Surrogate-model predictions

We ran ML-DFT-r2SCAN on CaCoZr2O6 (space group R-3) and found that its hole effective mass is 14.9 m0.
We ran ML-DFT-r2SCAN on YAuO2 (space group P2/c) and found that its hole effective mass is 0.82 m0.